formula	space group	case	theory	remark	result
amorphous Fe–Zr–B (55 at.% Fe, 29 at.% Zr and 16 at.% B)	-	-	ML-DFT (r2SCAN)	a learned potential made the glass	ΔE_f -0.03 eV per atom
Pu2CoGe4	Pnma	-	ML-DFT (r2SCAN)	-	shear modulus of elasticity 53 GPa
Sc2Ru5GaSi2(1 1 0)	P4/mbm	-	ML-DFT (r2SCAN)	-	ΔE_ads(H2O) at the r²SCAN level -0.91 eV
amorphous Ti0.61Ga0.39Ox	-	-	ML-DFT (r2SCAN)	a learned potential made the glass	static relative permittivity 21.2
amorphous Y54Ta36Zr10 oxide	-	-	ML-r2SCAN+rVV10	a learned potential made the glass	mass density ρ_m 6.55 g/cm³
MgTi6Ru6Al2Bi2(0 0 1)	I-4m2	-	ML-DFT (r2SCAN)	-	surface energy per unit area 0.30 J/m2
Ca	Im-3m	dilute Ti solute	ML-DFT (r2SCAN)	-	dissolution energy from the elemental solute 1.17 eV
Ni(111)/fluorite-type CaF2(111) interface	-	-	ML-r2SCAN+rVV10	this method failed a lab check	separation work 0.52 J/m2
amorphous Si0.29Mg0.25Al0.25Y0.21Ox	-	-	an ML model of a learned potential	-	ρ_mass 3.33 g/cm³
Ba3SeS2	C2/c	(310) surface	ML-DFT (r2SCAN)	-	IP 4.45 eV
RbHg(HF2)F4	P63	-	ML-DFT (r2SCAN)	-	shear modulus of elasticity 8.0 GPa
Ca3Sc2Si10Ag4Mo3Ru3	R3m	-	ML-r2SCAN, quasi-harmonic to first order	-	r2SCAN-calculated average linear thermal expansivity at room temperature 9.5 10⁻⁶/K
Be4Cd3Ag2Ge3Te6Se6	Fmm2	hydrogen at an interstitial site	ML-hybrid DFT (HSE06)	further charges may be stable	(+1/0) donor level above the valence band 0.51 eV
bilayer NbCoTe4	-	-	ML-r2SCAN+rVV10	this method failed a lab check	work of adhesion (W_ad) 0.365 J/m2
LaScPd4S8	Cc	-	ML-r2SCANh	-	static k value 19.1
ScInN2	I-42d	nitrogen vacancy defect	ML-r2SCAN with HSE06 band edges	further charges may be stable	(0/-1) acceptor level above the valence band 2.51 eV